TaIr deposited on BeTe(001) | ML-r2SCAN meta-GGA | interface energy 1.48 J m-2
Hf2Si deposited on diamond(110) | ML-r2SCAN meta-GGA | interface energy 3.61 J m-2
PtBi deposited on AlN(000-1) | ML-r2SCAN meta-GGA | interface energy 2.02 J m-2
ScNi deposited on BAs(001) | ML-r2SCAN meta-GGA | interface energy -0.21 J m-2
ScIr deposited on β-Ga2O3(-201) | ML-r2SCAN meta-GGA | interface energy -1.64 J m-2
TaB2 deposited on c-BN(110) | ML-r2SCAN meta-GGA | interface energy 3.74 J m-2
Hf5Sn3 deposited on SiGe(110) | ML-r2SCAN meta-GGA | interface energy 0.20 J m-2
VCoSi deposited on AlGaN2(0001) | ML-r2SCAN meta-GGA | interface energy 2.30 J m-2
W5Si3 on Ga2AsP(110) | ML-r2SCAN meta-GGA | interface energy 1.54 J m-2
ScAg deposited on ZnS(110) | ML-r2SCAN meta-GGA | interface energy -1.56 J m-2
ScGa2 on Si(110), with segregated In | ML-r2SCAN meta-GGA | interface energy 0.78 J m-2
LaSi deposited on AlN(0001) | ML-r2SCAN meta-GGA | interface energy 1.67 J m-2
ScGa2 deposited on BAs(001) | ML-r2SCAN meta-GGA | interface energy 0.52 J m-2
ScGa2 deposited on AlN(000-1) | ML-r2SCAN meta-GGA | interface energy 1.68 J m-2
Mo deposited on 6H-SiC(000-1) | ML-r2SCAN meta-GGA | interface energy 1.83 J m-2
Al deposited on InGaP2(110) | ML-r2SCAN meta-GGA | interface energy 0.39 J m-2
NiSb on O-terminated diamond(111) | ML-r2SCAN meta-GGA | interface energy -1.84 J m-2
CaGe deposited on Ga2AsP(001) | ML-r2SCAN meta-GGA | interface energy -0.22 J m-2
VB2 deposited on Si(110) | ML-r2SCAN meta-GGA | interface energy 1.36 J m-2
CoAl deposited on AlSb(110) | ML-r2SCAN meta-GGA | interface energy 1.27 J m-2
Ta3Au deposited on ZnO(10-10) | ML-r2SCAN meta-GGA | interface energy 0.00 J m-2
VAu2 deposited on β-Ga2O3(010) | ML-r2SCAN meta-GGA | interface energy 0.87 J m-2
MoAl5 deposited on AlGaAs2(001) | ML-r2SCAN meta-GGA | interface energy 1.09 J m-2
Ti2Pd on AlGaSb2(001) | ML-r2SCAN meta-GGA | interface energy 0.41 J m-2